Surrogate-model predictions

P6422 TaSi2(10-10) on P63/mmc Os(10-11) was studied in ML-predicted r²SCAN+rVV10, where its work of separation per unit area equals 5.17 J/m2. Within ML-predicted r²SCAN+rVV10, cubic TaN (100) grown on BaMg₂As₂ (0001) (remark: this method failed a lab check: work of separation) is found to have a work of separation per unit area of 0.92 J/m2.